Machine-learning estimates, not calculations

* BN in F-43m, complex of substitutional Cd on the B sublattice and a Se_N substitution: ML-predicted HSE06 binding energy (positive if they attract) (Fermi level at mid-gap) 0.67 eV
* diamond, complex of substitutional B on the C sublattice and interstitial Ni: estimated HSE06 binding energy for B_C(-1) + Ni_i(+1) → B_C–Ni_i(0) 1.58 eV
* hexagonal La2O3, Ge_La-Zn_La pair: surrogate HSE06 binding energy (positive if they attract) (Ge_La(+1) + Zn_La(0) → Ge_La–Zn_La(+1)) 0.49 eV
* Hf0.5Zr0.5O2 in hafnia's polar orthorhombic form, with Hf and Zr in alternate (001) planes, one Na atom in place of a host Zr atom paired with a vacancy left by a missing Zr atom at nearest-neighbour distance: ML-HSE06 (remark: shallow levels aren't counted) location of ε(-3/-4) above the valence band edge 2.14 eV